Approximate values: calculated results with some random noise added.

Approximate r2SCAN solute-vacancy binding energy (positive if they attract) for V_Ni-mediated Cu_Ni diffusion in nickel (Fm-3m, fcc): about 0.01 eV.
Note on V_Nb-mediated W_Nb diffusion in niobium metal (Im-3m, bcc): solute-vacancy binding energy (positive if they attract) with approximate r2SCAN is 0.13 eV.
Question: For V_Rh-mediated In_Rh diffusion in metallic rhodium (Fm-3m, fcc), what is the solute-vacancy binding energy (positive if they attract) in approximate r2SCAN? Answer: about 0.26 eV.
This section concerns V_Al-mediated Zn_Al diffusion in aluminum (Fm-3m, fcc), whose solute-vacancy binding energy (positive if they attract) in approximate r2SCAN is about 0.1 eV.
With exchange and correlation described by approximate r2SCAN, the solute-vacancy binding energy (positive if they attract) for V_Ag-mediated Co_Ag diffusion in elemental silver (Fm-3m, fcc) is about -0.1 eV.
Based on approximate r2SCAN, the solute-vacancy binding energy (positive if they attract) for Mo migration by the vacancy mechanism in Ag (Fm-3m, fcc, on Ag's site, paired with a vacancy of Ag) is estimated at about 0.0 eV.
With the approximate r2SCAN functional, the solute-vacancy binding energy (positive if they attract) for V_Nb-mediated Pd_Nb diffusion in niobium metal (Im-3m, bcc) works out to 0.22 eV.
Property: solute-vacancy binding energy (positive if they attract); system: V_Ag-mediated Mo_Ag diffusion in elemental silver (Fm-3m, fcc); approximate r2SCAN value: -0.01 eV.
[approximate r2SCAN] The solute-vacancy binding energy (positive if they attract) for In migration by the vacancy mechanism in Nb (Im-3m, bcc, on Nb's site, paired with a vacancy of Nb) is 0.36 eV.
Property: solute-vacancy binding energy (positive if they attract); system: V_Ni-mediated Mg_Ni diffusion in nickel (Fm-3m, fcc); approximate r2SCAN value: about 0.19 eV.
Applied to Ni migration by the vacancy mechanism in Mo (Im-3m, bcc, on Mo's site, paired with a vacancy of Mo), approximate r2SCAN gives the solute-vacancy binding energy (positive if they attract) as 0.2 eV.
When V_W-mediated Pd_W diffusion in tungsten (Im-3m, bcc) is treated with approximate r2SCAN, the solute-vacancy binding energy (positive if they attract) is 0.66 eV.
The approximate r2SCAN prediction for the solute-vacancy binding energy (positive if they attract) of V_Ir-mediated Co_Ir diffusion in iridium (Fm-3m, fcc) is about -0.25 eV.
Result for V_Ta-mediated Zr_Ta diffusion in tantalum metal (Im-3m, bcc), approximate r2SCAN level, solute-vacancy binding energy (positive if they attract): 0.6 eV.
Density functional theory with approximate r2SCAN puts the solute-vacancy binding energy (positive if they attract) for V_Cu-mediated Re_Cu diffusion in copper (Fm-3m, fcc) (remark: The lowest form has the vacancy as far from the guest as the definition allows, so they may repel, and be kept together only by the definition) at about 0.1 eV.
For reference, the approximate r2SCAN solute-vacancy binding energy (positive if they attract) for Ga migration by the vacancy mechanism in Mo (Im-3m, bcc, on Mo's site, paired with a vacancy of Mo) is about 0.3 eV.
